Values estimated by a neural network (not calculations).

In0.8125Al0.1875As0.625P0.375/In0.5Al0.5As on GaSb(001)
functional: ML-HSE06 + spin-orbit coupling
remark: this method failed a lab check
ΔEv (In0.8125Al0.1875As0.625P0.375 relative to In0.5Al0.5As): -0.01 eV

hafnium titanium cobalt oxide (Hf4Ti2CoO12) (Amm2, No. 38)
functional: ML-r2SCANh
remark: without LO-TO splitting
highest-frequency Γ mode without LO–TO splitting: 764 cm⁻¹

niobium (P6/mmm, No. 191), dilute Rh dopant
functional: ML-r2SCAN meta-GGA
solution energy relative to the elemental solute: -1.23 eV

cesium actinium lanthanum oxide (Cs4Ac3LaO8) (C2, No. 5)
functional: ML-r2SCAN meta-GGA
average electron effective mass: 0.52 mₑ